Machine-learning estimates, not calculations

I41/amd MoB(001) on P6/mmm AlB2(10-12); ML-r²SCAN+rVV10; ideal work of separation: 3.7 J/m²
P213 ZrOS(100) on I-42d AgGaS2(101); ML-r²SCAN+rVV10; ideal work of separation: 1.2 J/m²
tetragonal Fe2B(101)/tetragonal BaS3(100); ML-r²SCAN+rVV10 (remark: this method failed a lab check: work of separation); ideal work of separation: 1.9 J/m²
Fm-3m DyH2(111) on Fm-3m Co(111); ML-r²SCAN+rVV10; ideal work of separation: 2.5 J/m²
orthorhombic SrHfO3(101)/cubic Ge(100); ML-r²SCAN+rVV10; ideal work of separation: 1.1 J/m²
Pm-3m RuAl(100) on P42/mnm MoO2(001); ML-r²SCAN+rVV10; ideal work of separation: 3.2 J/m²
tetragonal Ta2Si(101)/tetragonal TaMoN(001); ML-r²SCAN+rVV10; ideal work of separation: 2.8 J/m²
fcc Ac(111)/cubic TiRu(110); ML-r²SCAN+rVV10; ideal work of separation: 2.9 J/m²
MAX-phase V2GaC(0001)/hexagonal Ru(10-10); ML-r²SCAN+rVV10; ideal work of separation: 5.9 J/m²
cubic YPd3(111)/orthorhombic OsP2(010); ML-r²SCAN+rVV10 (remark: this method failed a lab check: work of separation); ideal work of separation: 3.2 J/m²
tetragonal CoPt(101)/orthorhombic LaRh(111); ML-r²SCAN+rVV10; ideal work of separation: 3.1 J/m²
Pm-3n V3Sb(100) on Pm-3m Ca3SnO(100); ML-r²SCAN+rVV10 (remark: this method failed a lab check: work of separation); ideal work of separation: 1.6 J/m²
orthorhombic Co2Si(100)/α2-Ti3Al(10-10); ML-r²SCAN+rVV10; ideal work of separation: 5.3 J/m²
Pm-3m HoRh(110) on P-3m1 CaZn2As2(10-11); ML-r²SCAN+rVV10 (remark: this method failed a lab check: work of separation); ideal work of separation: 1.7 J/m²
hexagonal AlN(0001)A/cubic Rb2Te(111); ML-r²SCAN+rVV10; ideal work of separation: 0.9 J/m²
Cu(111) on CaTiO3(100) (orthorhombic perovskite structure); ML-r²SCAN+rVV10 (remark: this method failed a lab check: a work of adhesion's change between two substrates); ideal work of separation: 0.9 J/m²
Fd-3m HfW2(111) on P-3m1 SrMg2Sb2(0001); ML-r²SCAN+rVV10 (remark: this method failed a lab check: work of separation); ideal work of separation: 2.7 J/m²
I4/mmm NbPd3(101) on I4/mmm Bi2O2Te(103); ML-r²SCAN+rVV10 (remark: this method failed a lab check: work of separation); ideal work of separation: 2.9 J/m²
P4/mmm TiAlN2(001) [rock salt (100)] on Pm-3m NdZn(100); ML-r²SCAN+rVV10; ideal work of separation: 2 J/m²
Pm-3m PdCu3(100) on I-42d SiO2(101); ML-r²SCAN+rVV10 (remark: this method failed a lab check: work of separation); ideal work of separation: 2 J/m²
cubic RbCaF3(100)/tetragonal XeF2(101); ML-r²SCAN+rVV10; ideal work of separation: 0.3 J/m²
Fd-3m LuRh2(100) on Fm-3m PbTe(100); ML-r²SCAN+rVV10 (remark: this method failed a lab check: work of separation); ideal work of separation: 2 J/m²
cubic ScPt(111)/tetragonal NbAs(101); ML-r²SCAN+rVV10; ideal work of separation: 2.6 J/m²
cubic MgAg(111)/rhombohedral RbLuS2(0001); ML-r²SCAN+rVV10 (remark: this method failed a lab check: work of separation); ideal work of separation: 0.3 J/m²